{"compound": "Sc₃IrMg₃Sn₂", "space_group": "P6̄2m, no. 189", "method": "ML-r²SCAN", "E_coh [eV per atom]": 4.02}
{"compound": "SnIrI₃Cl₃F₂", "space_group": "R3m, no. 160", "method": "ML-r2SCAN+rVV10", "E_coh [eV per atom]": 3.09}
{"compound": "Sm₂Zr₁₄Fe₇NiS₃₂", "space_group": "Cm, no. 8", "method": "ML-r²SCAN", "E_coh [eV per atom]": 5.48}
{"compound": "YScBiTe", "space_group": "P2/m, no. 10", "method": "ML-r2SCAN+rVV10", "E_coh [eV per atom]": 4.64}
{"compound": "Cr15Hg3Pt2W3", "space_group": "R3", "method": "ML-r²SCAN", "E_coh [eV per atom]": 3.72}
{"compound": "Na₃K₃MnCl₈", "space_group": "R3̄m, no. 166", "method": "ML-r2SCAN+rVV10", "E_coh [eV per atom]": 3.43}
{"compound": "BaCrSeO6", "space_group": "C2", "method": "ML-r²SCAN", "E_coh [eV per atom]": 4.69}
{"compound": "Sr₂Sc", "space_group": "I4/mmm, no. 139", "method": "ML-r²SCAN", "E_coh [eV per atom]": 2.37}
{"compound": "Ba₄SrAuGa₅", "space_group": "P6̄m2, no. 187", "method": "ML-r²SCAN", "E_coh [eV per atom]": 3.01}
{"compound": "Pu2Si", "space_group": "P2/c", "method": "ML-r²SCAN", "E_coh [eV per atom]": 4.22}
{"compound": "Zn₃Cu₁₀P₂Ir₉Au₆", "space_group": "P2/m, no. 10", "method": "ML-r²SCAN", "E_coh [eV per atom]": 4.58}
{"compound": "Cu₅AlO₃S", "space_group": "P4mm, no. 99", "method": "ML-r2SCAN+rVV10", "E_coh [eV per atom]": 4.62}
{"compound": "B2RhSe5", "space_group": "Pmn21", "method": "ML-r2SCAN+rVV10", "E_coh [eV per atom]": 4.29}
{"compound": "Bi4Sb2O9", "space_group": "I-4", "method": "ML-r2SCAN+rVV10", "E_coh [eV per atom]": 4.09}
{"compound": "La₄SbAsSe₂", "space_group": "Cm, no. 8", "method": "ML-r²SCAN", "E_coh [eV per atom]": 5.27}
{"compound": "Pd3Mo4", "space_group": "Immm", "method": "ML-r²SCAN", "E_coh [eV per atom]": 5.00}